Approximate values from a learned model for real and hypothetical materials (not first-principles results)

- tetragonal SrMgO2 [I-42d]: ML-r²SCAN conduction-band effective mass 0.4 m_e
- Sc4As3Se [Cmmm], (001) surface: ML-RPBE ΔE_O (RPBE) -0.1 eV